Calculated results with some random noise added

When the Al vacancy beside N at an O site in sapphire (Al2O3) is calculated with approximate HSE06 (remark: N_O–v_Al can rearrange into a lower defect; v_Al can rearrange into a lower defect), the association energy for N_O(0) + v_Al(-3) → N_O–v_Al(-3) is 0.26 eV.

When the S_N-Ti_Al complex in 2H-AlN is calculated with approximate HSE06, the binding energy (positive if they attract) (S_N(+1) + Ti_Al(0) → S_N–Ti_Al(+1)) is 0.13 eV.

We ran approximate HSE06 on a nearest-neighbor pair of substitutional phosphorus on the silicon sublattice and fluorine in place of one oxygen atom in HfSiO4 in I41/amd and found that its 0/-4 thermodynamic level (from VBM) is 6.37 eV.

We ran approximate HSE06 on a complex of substitutional Cd on the Ga site and the Ge_Ga substitutional defect at nearest-neighbour separation in wurtzite GaN in P63mc and found that its neutral binding energy is 3.52 eV.

When a H_i interstitial beside P in place of one Si atom in β-Si3N4 is calculated with approximate HSE06, the binding energy (positive if they attract) (P_Si(-1) + H_i(-1) → P_Si–H_i(-2)) is 0.68 eV.

We ran approximate HSE06 on Sc on Hf's site next to Si on Hf's site in monoclinic HfO2 (remark: the host may rearrange around Sc_Hf–Si_Hf(+1)) and found that its complex binding energy for total charge +1 is 0.49 eV.

We ran approximate HSE06 on N at a site normally held by B in the first coordination shell of substitutional Al on the B site in bulk hexagonal BN and found that its ε(+2/+1) referenced to the valence band edge is 0.57 eV.

When a nearest-neighbor pair of substitutional oxygen on the carbon sublattice and gallium at a silicon site in 4H-SiC is calculated with approximate HSE06, the defect-pair binding energy for Ga_Si(-1) + O_C(+1) → Ga_Si–O_C(0) is 1.3 eV.

We ran approximate HSE06 on Cl on O's site next to interstitial H in monoclinic ZrO2 and found that its ε(+2/0) − E_V is 3.99 eV.

We ran approximate HSE06 on the S-on-Si substitution directly beside a single N interstitial in diamond cubic Si in Fd-3m and found that its binding energy at E_F = the conduction band's bottom is 1.31 eV.

When an interstitial H atom with the O vacancy as its nearest neighbour in bromellite (BeO) is calculated with approximate HSE06, the -1/-3 ionization level above the VBM is 8.35 eV.

We ran approximate HSE06 on As replacing a Ga atom paired with a Ga vacancy in zinc-blende GaAs (remark: As_Ga–v_Ga(+1) can rearrange into a lower defect; As_Ga–v_Ga can rearrange into a lower defect; v_Ga can rearrange into a lower defect) and found that its binding energy (positive if they attract) (As_Ga(+2) + v_Ga(-1) → As_Ga–v_Ga(+1)) is 0.7 eV.

When Mg on Hf's site next to N on O's site in Hf0.5Zr0.5O2 in hafnia's polar orthorhombic form, with Hf and Zr in alternate (001) planes is calculated with approximate HSE06 (remark: the host may rearrange around Mg_Hf–N_O(0); the host may rearrange around Mg_Hf(0)), the binding energy (positive if they attract) (between neutral defects) is 2.57 eV.

We ran approximate r2SCAN on the -3 state of In-site Fe with an adjacent In vacancy in InP (zinc-blende, unpaired electrons: 5) and found that its hopping barrier for long-range diffusion (in all three dimensions) is 1.62 eV.

When the +1 state of diffusing Cl interstitials in MgO in Fm-3m (rock-salt) is calculated with approximate HSE06, the migration barrier (in all three dimensions) is 2.42 eV.

We ran approximate HSE06 on the +4 state of W_i in In2O3 in Ia-3 (bixbyite) (remark: In r2SCAN a form with the displaced host atom further from the guest, or the host further rearranged, lies up to 1.2 eV below the lowest compact form; If the spin changes on the way, to 2 unpaired electrons, the barrier in r2SCAN could be as low as 1.58 eV; If the spin changes on the way, to 2 unpaired electrons, the barrier in HSE06 could be as low as 1.50 eV) and found that its activation energy for migration (in all three dimensions) is 1.82 eV.

We ran approximate HSE06 on a complex of calcium substituting for lanthanum and a V_Al vacancy in rhombohedral LaAlO3 in R-3c (remark: the host may rearrange around Ca_La–v_Al(+1); a lower state of Ca_La–v_Al(+1) may be missing; the host may rearrange around Ca_La–v_Al(0)) and found that its transition level above valence band (+1/0) is 0.34 eV.

We ran approximate HSE06 on the V_Ga defect adjacent to Al at a site normally held by Ga in InGaZnO4 in P2/m (an ordered alloy) (remark: the host may rearrange around Al_Ga–v_Ga(0); Al_Ga–v_Ga can rearrange into a lower defect) and found that its transition level above valence band (0/-2) is 0.87 eV.

We ran approximate r2SCAN on Cr in interstitial configuration, q = +3 in Ga2O3 in C2/m (β-phase, unpaired electrons: 3) (remark: In r2SCAN a form with the displaced host atom further from the guest, or the host further rearranged, lies up to 0.3 eV below the lowest compact form; By the program's test, r2SCAN's top is a crossing of two electronic states, and not a smooth saddle) and found that its long-range migration barrier (along [0 0 1]) is 1.41 eV.

We ran approximate HSE06 on a nearest-neighbor pair of a Si_As substitution and Si replacing an As atom in cubic BAs in F-43m and found that its -1/-2 ionization level above the VBM is 0.67 eV.

We ran approximate r2SCAN on the Ti_Zn–V_Zn complex, q = 0 in ZnS in F-43m (zinc-blende) and found that its migration barrier (in all three dimensions) is 1.11 eV.

When the Se vacancy beside P substituting for Se in 2H-WSe2 in P63/mmc is calculated with approximate HSE06, the neutral complex dissociation energy is -0.24 eV.

We ran approximate HSE06 on Al_i in the +1 charge state in zinc-blende CdTe and found that its kinetic barrier to long-range diffusion (in all three dimensions) is 0.79 eV.

We ran approximate HSE06 on the C_S-V_S complex in molybdenite (MoS2) in P63/mmc and found that its binding energy of the neutral pair is 1.61 eV.

We ran approximate HSE06 on C on O's site next to C on Si's site in α-quartz SiO2 and found that its stabilization energy of the pair in C_O(+2) + C_Si(0) → C_O–C_Si(+2) is 3.89 eV.